Formula & Symmetry & Functional & R2SCAN gap with the coupling [eV] \\
\hline
Sr$_2$H$_{16}$W$_3$C$_{17}$O$_{11}$ & No. 82 & ML-r2SCAN + SOC & 2.52 \\